These calculated values have been blurred a little, so none is exact

Within approximate HSE06, the V_O defect and the S_O substitutional defect on neighbouring sites in monoclinic HfO2 (remark: a level of S_O–v_O may be missing) is found to have a E(0/-2) − E_VBM of 5.71 eV.
Fe on Ga's site next to interstitial Be in wurtzite GaN was studied in approximate HSE06, where its ε(+1/0) − E_V equals 2.91 eV.